Machine-learning estimates, not calculations

Within ML-predicted r2SCAN+rVV10, P-6m2 WC(10-10) on Im-3m Ta(110) is found to have a work of separation of 6.13 J m-2. the CrSi2(10-10)/CdCN2(01-12) interface was studied in ML-predicted r2SCAN+rVV10, where its work of separation equals 1.51 J m-2. R-3m PtCoO2(11-20) on I4/mcm Hf2Si(001) was studied in ML-predicted r2SCAN+rVV10, where its work of separation equals 4.87 J m-2. the MoSi2(101)/LiRhO2(10-14) interface was studied in ML-predicted r2SCAN+rVV10 (remark: this method failed a lab check: work of separation), where its work of separation equals 2.64 J m-2. the Ca(110)/MgGeP2(001) interface was studied in ML-predicted r2SCAN+rVV10 (remark: this method failed a lab check: work of separation), where its work of separation equals 2.87 J m-2. Within ML-predicted r2SCAN+rVV10, the PdHg(110)/SrCuAs(0001) interface (remark: this method failed a lab check: work of separation) is found to have a work of separation of 1.08 J m-2. Within ML-predicted r2SCAN+rVV10, the CuAu3(111)/Pd3Sn(111) interface is found to have a work of separation of 2.72 J m-2. Within ML-predicted r2SCAN+rVV10, the CaBr2(010)/AgInO2(01-12) interface is found to have a work of separation of 0.87 J m-2. Re(0001) on MgF2(110) (rutile structure) was studied in ML-predicted r2SCAN+rVV10 (remark: this method failed a lab check: a work of adhesion's change between two substrates), where its work of separation equals 0.67 J m-2. Within ML-predicted r2SCAN+rVV10, the RuGe(100)/OsSi(100) interface is found to have a work of separation of 4.93 J m-2. the Ir2Si(001)/RbCaF3(110) interface was studied in ML-predicted r2SCAN+rVV10 (remark: this method failed a lab check: work of separation), where its work of separation equals 0.68 J m-2. Within ML-predicted r2SCAN+rVV10, Pm-3m NbIr3(100) on Fm-3m YP(100) is found to have a work of separation of 3.89 J m-2.